Learned estimates of DFT results:

melt-quenched amorphous Si0.61Ca0.17Ti0.15Al0.07Ox by ML-r2SCAN with HSE06's shift (remark: a learned potential made the glass; this method failed a lab check) => predicted Tauc gap 4.7 eV
a-Al0.49Ti0.35Ba0.16O1.595 by ML-r2SCAN with HSE06's shift (remark: a learned potential made the glass; this method failed a lab check) => predicted Tauc gap 4.5 eV
amorphous Te65La13Ta12Bi10 oxide by ML-r2SCAN with HSE06's shift (remark: a learned potential made the glass; this method failed a lab check) => predicted Tauc gap 3.7 eV
a-Zn0.5Si0.5O1.5 by ML-r2SCAN with HSE06's shift (remark: a learned potential made the glass; this method failed a lab check) => predicted Tauc gap 4.1 eV
a-Ge20S15Sb43Te22 by ML-r2SCAN with HSE06's shift (remark: a learned potential made the glass; this method failed a lab check) => predicted Tauc gap 0.4 eV
a-Al15As56Sb15Te14 by ML-r2SCAN with HSE06's shift (remark: a learned potential made the glass; this method failed a lab check) => predicted Tauc gap 0.8 eV
a-Ti0.78Bi0.22O1.89 by ML-r2SCAN with HSE06's shift (remark: a learned potential made the glass; this method failed a lab check) => predicted Tauc gap 3.7 eV
a-Si0.87Mg0.13OxNy (N/(N+O) = 0.37) by ML-r2SCAN with HSE06's shift (remark: a learned potential made the glass; this method failed a lab check) => predicted Tauc gap 5.4 eV
a-Ta0.94Y0.06O2.44 by ML-r2SCAN with HSE06's shift (remark: a learned potential made the glass; this method failed a lab check) => predicted Tauc gap 4.7 eV
amorphous Al69Sr15Na16 oxide by ML-r2SCAN with HSE06's shift (remark: a learned potential made the glass; this method failed a lab check) => predicted Tauc gap 5.2 eV
a-Si0.81Al0.19OxNy (N/(N+O) = 0.73) by ML-r2SCAN with HSE06's shift (remark: a learned potential made the glass; this method failed a lab check) => predicted Tauc gap 4.9 eV
a-S73Si19Ti8 by ML-r2SCAN with HSE06's shift (remark: a learned potential made the glass; this method failed a lab check) => predicted Tauc gap 2.0 eV
a-S57Si15Te28 by ML-r2SCAN with HSE06's shift (remark: a learned potential made the glass; this method failed a lab check) => predicted Tauc gap 1.0 eV
a-Ge14Se57Te29 by ML-r2SCAN with HSE06's shift (remark: a learned potential made the glass; this method failed a lab check) => predicted Tauc gap 1.1 eV
a-Al0.63Si0.3Mg0.07O1.615 by ML-r2SCAN with HSE06's shift (remark: a learned potential made the glass; this method failed a lab check) => predicted Tauc gap 5.9 eV
amorphous W62Hf24Mo14 oxide by ML-r2SCAN with HSE06's shift (remark: a learned potential made the glass; this method failed a lab check) => predicted Tauc gap 4.1 eV
a-Ba53P5Te42 by ML-r2SCAN with HSE06's shift (remark: a learned potential made the glass; this method failed a lab check) => predicted Tauc gap 2.2 eV
amorphous Si84Pd16 oxynitride with 17% N by ML-r2SCAN with HSE06's shift (remark: a learned potential made the glass; this method failed a lab check) => predicted Tauc gap 4.1 eV
a-Ba0.57Hf0.43O1.43 by ML-r2SCAN with HSE06's shift (remark: a learned potential made the glass; this method failed a lab check) => predicted Tauc gap 4.9 eV
a-Si0.5Ba0.5O1.5 by ML-r2SCAN with HSE06's shift (remark: a learned potential made the glass; this method failed a lab check) => predicted Tauc gap 5.8 eV
a-Bi25S30Sb13Se32 by ML-r2SCAN with HSE06's shift (remark: a learned potential made the glass; this method failed a lab check) => predicted Tauc gap 1.5 eV
a-Al0.54Hf0.25Si0.21OxNy (N/(N+O) = 0.1) by ML-r2SCAN with HSE06's shift (remark: a learned potential made the glass; this method failed a lab check) => predicted Tauc gap 5.2 eV
amorphous Si93Zr7 oxynitride with 92% N by ML-r2SCAN with HSE06's shift (remark: a learned potential made the glass; this method failed a lab check) => predicted Tauc gap 3.6 eV
amorphous Ge24Se54Te22 by ML-r2SCAN with HSE06's shift (remark: a learned potential made the glass; this method failed a lab check) => predicted Tauc gap 1.3 eV